Estimates for ideal, clean interfaces

I4/mmm NbPd3(101) on R-3m NaTlO2(10-14) | ML-estimated r²SCAN+rVV10 (remark: this method failed a lab check: work of separation) | W_sep: 3.9 J/m²
hexagonal Ti5Si3(10-10)/hexagonal Ta3AlC2(0001) interface | ML-estimated r²SCAN+rVV10 | W_sep: 4.9 J/m²
bcc Ta(100)/α2-Ti3Al(10-10) interface | ML-estimated r²SCAN+rVV10 | W_sep: 4 J/m²
Pt(001)/Ni2Si(210) (Co2Si type) interface | ML-estimated r²SCAN+rVV10 (remark: this method has passed no lab check, and failed one on pairs that react) | W_sep: 4.5 J/m²
C2/m TaAs2(20-1) on P213 PdGa(100) | ML-estimated r²SCAN+rVV10 | W_sep: 1.8 J/m²